However they are worded, all statements below give machine-learned estimates of the named method's results, not calculations or measurements. Some random noise has been added.

For reference, the surrogate r2SCAN+rVV10 work of adhesion (energy per area to part the interface into relaxed surfaces, leaving the impurity where the energy is lower) for the Pt(111)/GeO2(101) (rutile structure) boundary decorated with 2.2 atoms of P per square nanometre (remark: this method failed a lab check: a work of adhesion's change between two substrates) is 0.9 J/m2.
With exchange and correlation described by surrogate r2SCAN+rVV10, the interfacial work of separation for K(110) on Ti-ended Ti2AlN(0001) (211 MAX structure) with C at 13.1 atoms per nm² between them (remark: this method has passed no lab check, and failed one on pairs that react) is 1.8 J/m².
Next is a film of RuAl(110) on β-gallia-type Al2O3(100) with B at 1/4 monolayer coverage at the interface (remark: this method failed a lab check: a work of adhesion's change between two substrates), where surrogate r2SCAN+rVV10 puts the film-substrate work of separation (including relaxation, with the impurity remaining on the surface where it is more stable) at 0.6 J/m².
The surrogate r2SCAN+rVV10 result for the relaxed interfacial work of separation of a layer of Cr(110) on a substrate of α-cristobalite-type SiO2(111) with 13.3 N atoms per square nanometre sandwiched between them (remark: this method failed a lab check: a work of adhesion's change between two substrates) is 0.6 J/m2.
In the case of Ni(001) on Mg-ended cubic perovskite-type KMgF3(001) with Al at 1/3 monolayer coverage between them (remark: this method failed a lab check: a work of adhesion's change between two substrates), the film-substrate work of separation (including relaxation, with the impurity remaining on the surface where it is more stable) from surrogate r2SCAN+rVV10 is about 0.9 J/m².
With exchange and correlation described by surrogate r2SCAN+rVV10, the relaxed interfacial work of separation for YVO4(100) (zircon structure) covered first with 12.7 atoms/nm² of Al and then with Bi(0001) (remark: this method failed a lab check: a work of adhesion's change between two substrates) is 0.8 J/m2.
We report the surrogate r2SCAN+rVV10 relaxed interfacial work of separation for the CuAu(101)/B-ended aluminium diboride-type NbB2(0001) interface after the addition of 9.0 atoms/nm² of N (remark: this method has passed no lab check, and failed one on pairs that react) as 0.8 J/m2.
For the interfacial work of separation (both surfaces relaxed, impurity retained by the one that binds it more strongly) of the TiN(001)/bixbyite-type Y2O3(110) interface after the addition of 0.44 ML of Cr (remark: this method failed a lab check: a work of adhesion's change between two substrates), surrogate r2SCAN+rVV10 yields about 2.3 J/m2.
Here the relaxed work of separation (impurity left on the energetically preferred surface) for Mo(110) on orthorhombic perovskite-type LaScO3(010) with 13.8 atoms of B per square nanometre where the two meet (remark: not checked against measurements) is given by surrogate r2SCAN as 1.7 J/m2.
Surrogate r2SCAN+rVV10 | K-ended KMgF3(001) (cubic perovskite structure) coated with NiAl(110), with Cl at a coverage of 1/4 ML at the boundary (remark: this method failed a lab check: a work of adhesion's change between two substrates) | relaxed separation work (lower of the values for leaving the impurity on the film or on the substrate) | 0.52 J/m2
Based on surrogate r2SCAN+rVV10, the relaxed adhesion energy (work per area to split the interface, minimized over which surface keeps the impurity) for a layer of Ti(0001) on a substrate of bismite-type Bi2O3(-101) with 13.2 atoms/nm² of P sandwiched between them (remark: this method failed a lab check: a work of adhesion's change between two substrates) is estimated at 0.9 J/m².
